Properties predicted by machine learning for materials that may not exist (not first-principles results):

1. ScRuNOF6 in Imm2: ML-r2SCAN meta-GGA mass per unit volume 3.20 g/cm^3
2. Ga1 P1 Te1 Zn1 in R3m: ML-HSE06 hybrid DFT mass per unit volume 5.03 g/cm^3